{"compound": "monoclinic Ag5Ti3", "space_group": "C2/m, no. 12", "method": "ML-r²SCAN", "bulk modulus (K) [GPa]": 109}
{"compound": "CaMg5Ni2", "space_group": "Immm", "method": "ML-r²SCAN", "reflectance at the local minimum of the reflection spectrum [%]": 64.0}
{"compound": "C13H9CoNO5", "space_group": "Imma", "method": "ML-r2SCAN+rVV10 shifted to the HSE06 gap", "direct absorption edge (α = 10 μm⁻¹) [eV]": 3.90}
{"compound": "monoclinic SrYbC4", "space_group": "C2/m, no. 12", "method": "ML-r²SCAN", "average interband contribution to Im(ε) in the 800–2500 nm range": 11.0}